Machine-learning estimates, not calculations

fcc Cu(100)/FeB-type ZrGe(110); surrogate r2SCAN+rVV10; work of separation: 2.48 J/m²
cubic Ge(110)/palmierite-type Ba3V2O8(01-12); surrogate r2SCAN+rVV10; work of separation: 0.77 J/m²
rhombohedral Ba2NF(01-12)/rhombohedral Ge4As2Te7(0001); surrogate r2SCAN+rVV10; work of separation: 0.49 J/m²
cubic Pd3Sn(111)/orthorhombic GdScO3(110); surrogate r2SCAN+rVV10 (remark: this method failed a lab check: work of separation); work of separation: 1.06 J/m²